Y4Ge3O12 [P-1], (01-2) surface | ML-r²SCAN | surface energy per unit area: 1.00 J/m^2
FeKHBP<sub>2</sub>O<sub>9</sub> [P-1] | ML-HSE | ε<sub>∞</sub>: 2.75
Ta6Si5 [Ibam] | ML-r²SCAN | room-temperature resistivity: 110 uOhm cm
Sc<sub>2</sub>PbS<sub>4</sub> [P31c] | ML-r²SCAN | CBM effective mass: 1.15 m0